Machine-learning estimates, not calculations

{"formula": "monoclinic HfO2", "sg": "P21/c", "case": "substitutional Cd on the Hf site directly beside the Si_Hf substitutional defect", "xc": "ML-estimated HSE06", "remark": "shallow levels aren't counted", "ε(-2/-3) above the valence band maximum [eV]": 5.14}
{"formula": "wurtzite AlN", "case": "complex of vanadium in an interstitial position and a substitutional niobium impurity at the aluminum site", "xc": "estimated HSE06", "binding energy of the complex (positive means attraction) for neutral defects [eV]": 1.46}
{"formula": "4H-SiC", "case": "nearest-neighbor pair of substitutional Pd on the C sublattice and substitutional N on the Si sublattice", "xc": "ML-predicted HSE06", "remark": "shallow levels aren't counted", "+1/0 thermodynamic level below the CBM [eV]": 1.7}
{"formula": "monoclinic ZrO2", "sg": "P21/c", "case": "N replacing an O atom paired with interstitial Cr", "xc": "surrogate HSE06", "charge-conserving binding energy for N_O(-1) + Cr_i(+2) → N_O–Cr_i(+1) [eV]": 1.12}
{"formula": "rhombohedral LaAlO3", "case": "interstitial O beside substitutional O on the La sublattice", "xc": "estimated HSE06", "binding energy (positive if they attract) (O_La(+3) + O_i(0) → O_La–O_i(+3)) [eV]": 1.22}
{"formula": "zinc-blende InP", "case": "Ga_P-Ni_In complex", "xc": "estimated HSE06", "remark": "shallow levels aren't counted", "-1/-2 thermodynamic level (from VBM) [eV]": 1.25}
{"formula": "rutile SnO2", "sg": "P42/mnm", "case": "complex of boron in place of one tin atom and lithium at a tin site", "xc": "estimated HSE06", "energy released by the reaction B_Sn(-1) + Li_Sn(0) → B_Sn–Li_Sn(-1) [eV]": 1.42}
{"formula": "rock-salt MgO", "case": "Ga replacing a Mg atom paired with a Li interstitial", "xc": "ML-predicted HSE06", "reaction energy gain for Ga_Mg(-1) + Li_i(+1) → Ga_Mg–Li_i(0) [eV]": 0.8}
{"formula": "alpha-quartz SiO2", "sg": "P3221", "case": "Al substituting for Si directly beside the Sr_Si substitutional defect", "xc": "ML-HSE06", "remark": "shallow levels aren't counted", "-1/-2 thermodynamic level (from VBM) [eV]": 3.59}
{"formula": "wurtzite ZnO", "case": "boron atom occupying a zinc site next to an extra, interstitial chromium atom", "xc": "ML-estimated HSE06", "binding energy (positive if they attract) (B_Zn(+1) + Cr_i(+3) → B_Zn–Cr_i(+4)) [eV]": -0.51}
{"formula": "β-Ga2O3", "case": "interstitial O beside a Li atom occupying a Ga site", "xc": "ML-estimated HSE06", "remark": "shallow levels aren't counted", "-2/-4 thermodynamic level (from VBM) [eV]": 4.1}
{"formula": "wurtzite GaN", "sg": "P63mc", "case": "P_N substitution beside a Ni_Ga substitution", "xc": "estimated HSE06", "remark": "shallow levels aren't counted", "location of ε(+2/+1) above the valence band edge [eV]": 0.11}
{"formula": "alpha-Al2O3", "case": "nearest-neighbor pair of an extra, interstitial N atom and an Y_Al substitution", "xc": "ML-HSE06", "binding energy associated with Y_Al(0) + N_i(0) → Y_Al–N_i(0) [eV]": 0.31}
{"formula": "bcc W", "case": "C_W–V_W pair", "xc": "ML-r2SCAN", "migration barrier [eV]": 1.9}
{"formula": "diamond cubic Si", "sg": "Fd-3m", "case": "interstitial Ni next to interstitial vanadium (V, which isn't a vacancy)", "xc": "estimated HSE06", "remark": "shallow levels aren't counted", "trap level E_t − E_v (+1/0) [eV]": 0.89}
{"formula": "bulk hexagonal BN", "case": "Be on the B sublattice in the first coordination shell of substitutional Ga on the N site", "xc": "surrogate HSE06", "remark": "shallow levels aren't counted", "position of the -1/-2 level above the VBM [eV]": 4.83}